Rough figures, taken from calculations and perturbed at random

approximate HSE06 gives substitutional S on the O sublattice in α-quartz SiO2 (remark: S_O(+2) may not be converged; the host may rearrange around S_O(+2)) a +2/+1 level below the conduction band minimum of 8.2 eV.